ML-r2SCAN+rVV10 predicts that a trigonal SiO₂(101̄0)/hexagonal Cr₂AlC(0001) junction (remark: this method failed a lab check) has a work of separation per unit area of 3.74 J/m2.

ML-r2SCAN+rVV10 predicts that Fm-3m MgO(100) on Fm-3m KBr(100), fit 2 (remark: this method failed a lab check) has a work of separation per unit area of 0.24 J/m2.

ML-r2SCAN+rVV10 predicts that a cubic BaO(100)/tetragonal BaCu₂O₂(001) junction (remark: this method failed a lab check) has a work of separation per unit area of 1.53 J/m2.

ML-r2SCAN+rVV10 predicts that a ferroelectric orthorhombic HfO₂(210)/orthorhombic Ca₂SnO₄(010) junction (remark: this method failed a lab check) has a work of separation per unit area of 2.29 J/m2.

ML-r2SCAN+rVV10 gives P42/mnm MoO2(001) on F-43m BN(110) (remark: this method failed a lab check) a work of separation per unit area of 1.86 J/m2.

ML-r2SCAN+rVV10 predicts that a hexagonal NbSi₂(101̄0)/cubic YB₆(111) junction (remark: this method failed a lab check) has a work of separation per unit area of 2.37 J/m2.

ML-r2SCAN+rVV10 gives R-3m CdCl2(0001) on I-42d CaGeN2(110) (remark: this method failed a lab check) a work of separation per unit area of 0.29 J/m2.

ML-r2SCAN+rVV10 gives an orthorhombic LiC(011)/hexagonal BN(0001) junction (remark: this method failed a lab check) a work of separation per unit area of 0.29 J/m2.